This document contains no calculations or measurements, only machine-learned estimates of what each named method would give. Some random noise has been added.

The surrogate r2SCAN result for the interfacial dopant segregation energy of the N interstitial at an interface site in the ScRu/Si(111) stack (remark: an idealized interface) is -2.5 eV.
This section concerns Li at an interstitial site at an interface site in the Ni/Si(100) stack (remark: an idealized interface), whose segregation energy (negative when the best interface site is more stable than a site inside the semiconductor) in surrogate r2SCAN is -1.01 eV.
Surrogate r2SCAN | one N atom in place of a host Ge atom at an interface site in the VSn2/Ge(111) stack (remark: an idealized interface) | best-site segregation energy | about -3.3 eV
Within the surrogate r2SCAN approximation, the interfacial segregation energy (energy at the preferred interface site, taking the semiconductor interior as zero) for one Zr atom in an interstitial position at the interface of Si(100) with an overlayer of amorphous HfSiO4 (remark: an idealized interface; a learned potential made the glass) takes the value 0.27 eV.
In the case of Sn on a host lattice site at the interface of Si(100) with an overlayer of WGe2 (MoSi2 type) (remark: an idealized interface), the segregation energy (best interface site versus semiconductor bulk, negative values favour pile-up) from surrogate r2SCAN is -0.8 eV.
The interfacial segregation energy (energy at the preferred interface site, taking the semiconductor interior as zero) for Se occupying one Ge site at the interface of Er3Si5 on Ge(110) (remark: an idealized interface), according to surrogate r2SCAN, is -3.7 eV.
If you need the interface segregation energy (lowest-energy interface site minus semiconductor bulk site) for vanadium at an interstitial site at the boundary between Si(100) and a film of amorphous Y2O3 (remark: an idealized interface; a learned potential made the glass), surrogate r2SCAN gives about -0.3 eV.
In this work, the bulk-to-interface segregation energy for In on the Si sublattice where Nb (bcc) meets SiGe(100) (remark: an idealized interface) at the surrogate r2SCAN level is -1.19 eV.
Evaluating the segregation energy (dopant energy at the best interface site minus that inside the semiconductor) for Li at an interstitial site at the ErAs (rock salt)/Si(100) interface (remark: an idealized interface) with surrogate r2SCAN gives -1.6 eV.
